Values estimated by a neural network.

Formula, Space group, Method, Threshold energy for direct absorption of 10 per micrometer [eV]
orthorhombic Cu₃W₂Se₉, Pnma, ML-r2SCAN shifted to the HSE06 gap, 1.4
Ba3Zr4Nb4O21, C2/c, ML-r2SCAN shifted to the HSE06 gap, 5.0